# Machine-learning estimates for possibly hypothetical materials

| Compound | Symmetry | Case | Method | Remark | Result |
|---|---|---|---|---|---|
| B17 C18 Zr1 | Cm, monoclinic | - | ML-HSE06+D3 | - | formation energy -0.1 eV atom⁻¹ |
| GaAsSb (18.75% Sb)–In0.0625Al0.875Ga0.0625P heterointerface, (001) orientation, at the in-plane lattice constant of AlAs | - | - | ML-HSE06+SOC | this method failed a lab check | conduction band discontinuity ΔEc (positive if higher in In0.0625Al0.875Ga0.0625P) -0.2 eV |
| C4 Ca3 Co1 | Immm, orthorhombic | neutral missing C atom (VC), C-rich limit | ML-DFT-r2SCAN | - | formation energy 1.7 eV |
| hexagonal Ti5Si3 (0001)/orthorhombic LaYO3 (110) | - | - | ML-r²SCAN+rVV10 with HSE06 band edges | this method failed a lab check | Schottky barrier to the conduction band 2.2 eV |
| Co(Pd) alloy at 650 K | - | - | ML-DFT-r2SCAN | - | grain-boundary segregation free energy ΔG_seg -0.3 eV |
| Ag1 C18 Si17 Ta36 | P-6m2, hexagonal | - | ML-DFT-r2SCAN | - | formation energy -0.6 eV atom⁻¹ |
| Hf1 Rh1 Sb1 | F-43m, cubic | missing Sb atom (VSb) | ML-r²SCAN with HSE06 band edges | further charges may be stable | E(+1/0) - E_VBM 0.6 eV |
| NbCr2F6 | P-1 | - | ML-r²SCAN+U | - | me* 11 m0 |
| C5H3AgN6 | P2_1/c, monoclinic | - | ML-r²SCAN+rVV10 | - | predicted band gap 2.5 eV |
| O3 S3 Sb2 Sr1 | I-4, tetragonal | - | ML-DFT-r2SCAN | - | rigidity modulus 12 GPa |
| SiGe3 channel with a Zn0.9Nd0.1Te0.7N0.3 dielectric | - | - | ML-r²SCAN with hybrid band edges | a learned potential made the glass; this method failed a lab check; 4f levels left out | conduction band discontinuity ΔEc (positive if higher in Zn0.9Nd0.1Te0.7N0.3) 1.3 eV |
| La4C9 | R3c | - | ML-DFT-r2SCAN | without LO-TO splitting | highest phonon wavenumber at q = 0 (without LO–TO splitting) 1700 cm-1 |